Estimates for ideal, clean interfaces

formula & method & remark & result \\
\hline
Pm-3m ZrRu(110) on Pnma LaGaO3(001) & ML-estimated r²SCAN+rVV10 & this method failed a lab check: work of separation & separation work 2.6 J m⁻² \\
LaCuO3(01-12) [R-3c] on top of Al(100) [Fm-3m] & ML-estimated r²SCAN+rVV10 & - & separation work 7.2 J m⁻² \\
Ta(100) [Im-3m] on top of LaPt2(111) [Fd-3m] & ML-estimated r²SCAN+rVV10 & - & separation work 3.3 J m⁻² \\
FeAl3Si2(110) [Pbcn] on top of HfB2(10-11) [P6/mmm] & ML-estimated r²SCAN+rVV10 & - & separation work 3.1 J m⁻² \\
LaAlO3(100) [Pm-3m] on top of LiCl(100) [Fm-3m] & ML-estimated r²SCAN+rVV10 & - & separation work 0.9 J m⁻² \\
MoN(11-20) [P6_3mc] on top of PaIr3(111) [Pm-3m] & ML-estimated r²SCAN+rVV10 & - & separation work 4.2 J m⁻² \\
P6222 TaGe2(0001) on P-3m1 MgBr2(0001) & ML-estimated r²SCAN+rVV10 & this method failed a lab check: work of separation & separation work 0.4 J m⁻² \\
Ba3V2O8(01-12) [R-3m] on top of SiGe(110) [F-43m] & ML-estimated r²SCAN+rVV10 & - & separation work 0.9 J m⁻² \\
Ti8C5(01-12) [R-3m] on top of SnF3(100) [Fm-3m] & ML-estimated r²SCAN+rVV10 & this method failed a lab check: work of separation & separation work 3.1 J m⁻² \\
Ta4AlC3(0001) [P6_3/mmc] on top of CuI(100) [F-43m] & ML-estimated r²SCAN+rVV10 & this method failed a lab check: work of separation & separation work 1.2 J m⁻² \\
ThRh3(100) [Pm-3m] on top of SrTe(100) [Fm-3m] & ML-estimated r²SCAN+rVV10 & this method failed a lab check: work of separation & separation work 1.7 J m⁻² \\
Ag(111)/cubic perovskite-type KTaO3(110) interface & ML-estimated r²SCAN+rVV10 & this method failed a lab check: a work of adhesion's change between two substrates & ideal work of separation (W_sep) 0.6 J m⁻² \\
CaSO4(100) [Cmcm] on top of Ge4As2Te7(0001) [R-3m] & ML-estimated r²SCAN+rVV10 & - & separation work 0.2 J m⁻² \\
Fm-3m NbN(100) on P63/mmc LaSeF(10-12) & ML-estimated r²SCAN+rVV10 & this method failed a lab check: work of separation & separation work 1.1 J m⁻² \\
ZrW2(100) [Fd-3m] on top of HoAs(100) [Fm-3m] & ML-estimated r²SCAN+rVV10 & - & separation work 2.5 J m⁻² \\
HfC(100) [Fm-3m] on top of PrOBr(001) [P4/nmm] & ML-estimated r²SCAN+rVV10 & this method failed a lab check: work of separation & separation work 0.3 J m⁻² \\